formula	symmetry	method	remark	result
Ti3Co2Si	Fd-3m	ML-r2SCAN meta-GGA	-	estimated band gap 0.00 eV
AgCdCu2Nb4O15P	Pc	ML-r2SCAN meta-GGA	-	bulk elastic modulus 130 GPa
Bi3SnZn4	P4_132	ML-r2SCAN meta-GGA	-	formation energy from the elements 0.12 eV atom⁻¹
Ga–Si–Te–S glass (22 at.% Ga, 29 at.% Si, 9 at.% Te and 40 at.% S)	-	ML-r2SCAN meta-GGA	a learned potential made the glass	static dielectric constant 10.6